Neural-network predictions (not first-principles results).

| crystal | space group | theory | energy at which direct absorption first reaches 1 per micrometre [eV] |
|---|---|---|---|
| Ba₆Sr₃MnNi₃O₁₄ | P2₁/c, no. 14 | ML-r2SCAN+U shifted to the HSE06 gap | 3.02 |
| CaYTl₂HgF₉ | P-1, no. 2 | ML-r2SCAN shifted to the HSE06 gap+SOC | 4.20 |
| Ru₄H₆SrN₆O₈As₂ | P2₁/c, no. 14 | ML-r2SCAN+rVV10 shifted to the HSE06 gap | 2.71 |
| Hf2N2Se | Immm | ML-r2SCAN shifted to the HSE06 gap | 3.09 |
| AuBO3 | P21/c | ML-r2SCAN+rVV10 shifted to the HSE06 gap | 2.90 |
| LaPS₃ | P2₁/m, no. 11 | ML-r2SCAN shifted to the HSE06 gap | 2.57 |
| NaBBr4 | P21/c | ML-r2SCAN shifted to the HSE06 gap+SOC | 5.71 |
| Sr₄Cs₂Se₉ | Pbam, no. 55 | ML-r2SCAN+rVV10 shifted to the HSE06 gap | 2.18 |
| CsMnF3 | I4/mcm | ML-r2SCAN+U shifted to the HSE06 gap | 6.64 |
| Na₂CdBr₄ | Pbam, no. 55 | ML-r2SCAN shifted to the HSE06 gap | 4.45 |
| C14H12Br2N2Ag | C2/c | ML-r2SCAN+rVV10 shifted to the HSE06 gap | 2.37 |
| Tb₂Bi₂Os₃O₁₁ | P-1, no. 2 | ML-r2SCAN shifted to the HSE06 gap | 1.33 |